Estimated by a model fitted to DFT

Compound	Functional	Remark	Result
t-ZrO2(101) grown on orthorhombic Ag2GeS3(100)	estimated r2SCAN+rVV10	-	work of separation per unit area 0.4 J m-2
anti-ThCr2Si2-type Gd2BiO2(001) grown on cubic Co3O4(100)	estimated r2SCAN+rVV10	this method failed a lab check: work of separation	work of separation per unit area 4.8 J m-2
hexagonal LaZn5(10-10) grown on trigonal MgO2H2(0001)	estimated r2SCAN+rVV10	this method failed a lab check: work of separation	work of separation per unit area 0.8 J m-2
hexagonal BaNiO3(11-20) grown on monoclinic ScNbO4(010)	estimated r2SCAN+rVV10	-	work of separation per unit area 1.4 J m-2
Pnma Ca2Ge(001) on F-43m AgI(111)A	estimated r2SCAN+rVV10	-	work of separation per unit area 1.3 J m-2
cubic ZrMo2(110) grown on cubic Si(110)	estimated r2SCAN+rVV10	this method failed a lab check: work of separation	work of separation per unit area 4.5 J m-2
rutile-type IrO2(100) grown on cubic Ar(111)	estimated r2SCAN+rVV10	this method failed a lab check: work of separation	work of separation per unit area 0.2 J m-2
hexagonal Zr5Al3C(10-10) grown on tetragonal AlInP2(112) [zincblende (110)]	estimated r2SCAN+rVV10	this method failed a lab check: work of separation	work of separation per unit area 2.1 J m-2
3C-Ag(111) grown on cubic HfB12(111)	estimated r2SCAN+rVV10	-	work of separation per unit area 2.3 J m-2
cubic PbTiO3(110) grown on cubic NbRuSb(110)	estimated r2SCAN+rVV10	-	work of separation per unit area 2 J m-2
CsCl-type HoMg(110) grown on rhombohedral BaSnF6(11-20)	estimated r2SCAN+rVV10	this method failed a lab check: work of separation	work of separation per unit area 3.3 J m-2
hexagonal LiPd(10-10) grown on cubic BaMoO3(110)	estimated r2SCAN+rVV10	-	work of separation per unit area 1.5 J m-2
B1 NdTe(100) grown on orthorhombic Ti3B4(001)	estimated r2SCAN+rVV10	-	work of separation per unit area 1.7 J m-2
IrSi(011) covered by TiN(001)	estimated r2SCAN+rVV10	this method has passed no lab check, and failed one on pairs that react	interface separation energy 2.1 J m-2
rhombohedral perovskite LaCuO3(01-12) grown on GdFeO3-type SrRuO3(010)	estimated r2SCAN+rVV10	-	work of separation per unit area 3.5 J m-2
Fd-3m LuIr2(111) on Fm-3m CdF2(111)	estimated r2SCAN+rVV10	this method failed a lab check: work of separation	work of separation per unit area 1.9 J m-2